Surrogate-model predictions

| compound | symmetry | case | method | result |
|---|---|---|---|---|
| ZB InP | - | Mg_In-Y_In pair | ML-predicted HSE06 | neutral binding energy 0 eV |
| SiGe, ordered as zinc blende (the real alloy is random) | - | complex of C in place of one Si atom and F replacing a Ge atom | estimated HSE06 | charge-conserving binding energy for C_Si(0) + F_Ge(-1) → C_Si–F_Ge(-1) 0.93 eV |
| zinc-blende BAs | - | complex of Mn at a B site and a Nb atom occupying a B site | surrogate HSE06 | complex binding energy with E_F at the conduction band's bottom 0.28 eV |
| ferroelectric orthorhombic HfO2 | - | one Si atom in place of a host O atom and a vacancy left by a missing Hf atom side by side | ML-predicted HSE06 | pair binding energy at total charge -6 -0.22 eV |
| zinc-blende GaAs | - | nearest-neighbor pair of an As vacancy and a Cd_Ga substitution | ML-HSE06 | fixed-charge binding energy for Cd_Ga(-1) + v_As(+1) → Cd_Ga–v_As(0) 1.09 eV |
| 2H-MoS2 | P63/mmc | Nb_Mo-Ni_i pair | surrogate HSE06 | binding energy (positive if they attract) (Nb_Mo(-1) + Ni_i(+1) → Nb_Mo–Ni_i(0)) 0.54 eV |
| Cu2O | - | Ge in interstitial configuration carrying total charge +2, cuprite | surrogate r2SCAN | migration barrier 0.63 eV |
| Hf0.5Zr0.5O2 in hafnia's polar orthorhombic form, with Hf and Zr in alternate (001) planes | - | Al_Zr substitution next to a missing O atom | estimated HSE06 | binding energy (positive if they attract) (Fermi level at the host's own trapped hole's level) 0.65 eV |
| diamond-cubic Ge | Fd-3m | N-on-Ge substitution in the first coordination shell of an extra C atom between lattice sites | ML-HSE06 | fixed-charge binding energy (q = +1) 2.54 eV |
| β-Si3N4 | - | Fe on Si's site next to interstitial O | ML-predicted HSE06 | pair binding energy (Fe_Si(+1) + O_i(0) → Fe_Si–O_i(+1)) 0.56 eV |
| SnO2 | - | mobile interstitial Zr [+3], rutile | estimated r2SCAN | migration barrier 1.07 eV |
| diamond cubic Si | Fd-3m | K interstitial and the Se-on-Si substitution on neighbouring sites | estimated HSE06 | binding energy (positive if they attract) (Se_Si(+1) + K_i(+1) → Se_Si–K_i(+2)) -0.14 eV |
| GeO2 | P42/mnm | 0 state of interstitially diffusing Pd, rutile | ML-predicted r2SCAN | diffusion barrier 0.39 eV |
| zinc-blende ZnS | - | one H atom in an interstitial position immediately neighbouring La substituting for Zn | surrogate HSE06 | binding energy (positive if they attract) (between neutral defects) 2.56 eV |
| rutile TiO2 | P42/mnm | F on O's site next to Mg on Ti's site | estimated HSE06 | binding energy (positive if they attract) (F_O(+1) + Mg_Ti(0) → F_O–Mg_Ti(+1)) 0.36 eV |
| monoclinic ZrO2 | P21/c | nearest-neighbor pair of substitutional tantalum on the zirconium sublattice and a C_Zr substitution | surrogate HSE06 | neutral binding energy 0.78 eV |